Estimates from a network trained on simulations for real and hypothetical materials (not calculations):

[ML-r²SCAN] Cs4K2ZnSi2O8 [P42/mnm] (remark: without LO-TO splitting): highest zone-center phonon frequency = 948 cm⁻¹
[ML-r2SCAN+rVV10] rhombohedral Si2Ge4Se3 [R-3m]: bulk modulus = 41.2 GPa
[ML-r2SCAN+rVV10 with HSE06 band edges] monoclinic platinum tin oxide PtSnO4 [C2/m], missing tin atom (V_Sn) (remark: further charges may be stable): transition level above valence band (0/-1) = 1.67 eV
[ML-r²SCAN] rhombohedral Sc4IrAu2 intermetallic [R-3m], (11-23) facet: surface energy = 1.29 J/m²